Surrogate-model predictions

Within surrogate r2SCAN+rVV10, P6̄m2 WC(112̄0)/Fm3̄m LuS(100) is found to have a work of separation W_sep of 2.44 J m⁻².

Hf(0001) on YF3(001) (β-YF3 structure) was studied in surrogate r2SCAN+rVV10 (remark: this method failed a lab check: a work of adhesion's change between two substrates), where its work of separation W_sep equals 1.35 J m⁻².

F4̄3m BN(110)/R3m CsGeI₃(112̄0) was studied in surrogate r2SCAN+rVV10, where its work of separation W_sep equals 0.22 J m⁻².

R3m NiS(10-11) on Fm-3m Ni(100) was studied in surrogate r2SCAN+rVV10, where its work of separation W_sep equals 3.05 J m⁻².

In(101) on YVO4(100) (zircon structure) was studied in surrogate r2SCAN+rVV10 (remark: this method failed a lab check: a work of adhesion's change between two substrates), where its work of separation W_sep equals 0.48 J m⁻².

Within surrogate r2SCAN+rVV10, P6/mmm HfB2(0001) on P6/mmm LaGa2(10-11) is found to have a work of separation W_sep of 3.24 J m⁻².

P6₃/mmc Ti(101̄0)/P2₁/c Ba₂Bi₂O₅(100) was studied in surrogate r2SCAN+rVV10 (remark: this method failed a lab check: work of separation), where its work of separation W_sep equals 3.48 J m⁻².

P6₃/mmc TaS₂(0001)/I4/mcm CuAl₂(101) was studied in surrogate r2SCAN+rVV10, where its work of separation W_sep equals 1.33 J m⁻².

Fm3̄m HfN(100)/F4̄3m GaSb(110) was studied in surrogate r2SCAN+rVV10 (remark: this method failed a lab check: work of separation), where its work of separation W_sep equals 1.41 J m⁻².

Within surrogate r2SCAN+rVV10, the TiAl-terminated Ti₃AlN(001)/Ca(001) interface (remark: this method has passed no lab check, and failed one on pairs that react) is found to have a work of separation W_sep of 1.48 J m⁻².

P6̄m2 MoC(101̄1)/I4₁/amd Sn(110) was studied in surrogate r2SCAN+rVV10, where its work of separation W_sep equals 2.44 J m⁻².

Within surrogate r2SCAN+rVV10, Cmcm HfSi₂(010)/Fm3̄m LaMg₃(110) is found to have a work of separation W_sep of 2.46 J m⁻².

Within surrogate r2SCAN+rVV10, Im-3m W(110) on P42/mnm CrO2(100) is found to have a work of separation W_sep of 2.84 J m⁻².

Within surrogate r2SCAN+rVV10, Pm3̄m ThRh₃(111)/Fm3̄m NaBr(100) (remark: this method failed a lab check: work of separation) is found to have a work of separation W_sep of 0.64 J m⁻².

Within surrogate r2SCAN+rVV10, the HfGeO₄(112)/Fe(110) interface (remark: this method failed a lab check: a work of adhesion's change between two substrates) is found to have a work of separation W_sep of 2.31 J m⁻².

P2/c ScNbO4(110) on R-3c TeO3(01-12) was studied in surrogate r2SCAN+rVV10, where its work of separation W_sep equals 1.56 J m⁻².

Fm-3m YSe(100) on I4/mmm TiGa3(112) was studied in surrogate r2SCAN+rVV10, where its work of separation W_sep equals 1.36 J m⁻².

Within surrogate r2SCAN+rVV10, C2/c YNbO4(010) on R-3m Bi2Te3(0001) is found to have a work of separation W_sep of 0.26 J m⁻².

Within surrogate r2SCAN+rVV10, F4̄3m GaSb(110)/Cmc2₁ Rb₂S₃(100) is found to have a work of separation W_sep of 0.63 J m⁻².

Within surrogate r2SCAN+rVV10, P6₃/mmc CuS(0001)/P3̄m1 Co₂AlSi₂(112̄0) is found to have a work of separation W_sep of 1.65 J m⁻².

Within surrogate r2SCAN+rVV10, P4̄2₁c Pd₄S(110)/P2₁/m ZrSe₃(001) (remark: this method failed a lab check: work of separation) is found to have a work of separation W_sep of 1.4 J m⁻².

Fm3̄m MgO(100)/Pm3̄m ScF₃(100) was studied in surrogate r2SCAN+rVV10, where its work of separation W_sep equals 0.39 J m⁻².

Fm3̄m Ag(111)/C2/c BiO₂(111̄) was studied in surrogate r2SCAN+rVV10 (remark: this method failed a lab check: work of separation), where its work of separation W_sep equals 1.33 J m⁻².

Within surrogate r2SCAN+rVV10, Fm3̄m Ag(110)/Pm3̄m MgAg(111) is found to have a work of separation W_sep of 2.33 J m⁻².

Fd3̄m HfW₂(110)/P6₃/m Nb₃Te₄(101̄0) was studied in surrogate r2SCAN+rVV10, where its work of separation W_sep equals 3.13 J m⁻².

Within surrogate r2SCAN+rVV10, I4/mmm TiGa3(001) on Fm-3m Mg2Ge(110) (remark: this method failed a lab check: work of separation) is found to have a work of separation W_sep of 1.71 J m⁻².

Within surrogate r2SCAN+rVV10, Pnma TiSi(001)/Pnnm Zr₂Se(110) is found to have a work of separation W_sep of 3.3 J m⁻².

R3̄m HgIn(011̄2)/P4/nmm TaMoN(001) was studied in surrogate r2SCAN+rVV10, where its work of separation W_sep equals 1.3 J m⁻².

Within surrogate r2SCAN+rVV10, I4/mmm SrO₂(001)/Fm3̄m LiBr(100) is found to have a work of separation W_sep of 0.28 J m⁻².

Pnnm Zr2Se(010) on P63/mmc Nd(0001) was studied in surrogate r2SCAN+rVV10, where its work of separation W_sep equals 2.34 J m⁻².

Within surrogate r2SCAN+rVV10, P6₃/mmc NiSb(101̄1)/Pm3̄m SrMg(110) is found to have a work of separation W_sep of 2.02 J m⁻².

P4/mmm Ba₂Nb₅O₉(001)/I4/mcm Ba₃TiS₅(001) was studied in surrogate r2SCAN+rVV10 (remark: this method failed a lab check: work of separation), where its work of separation W_sep equals 0.89 J m⁻².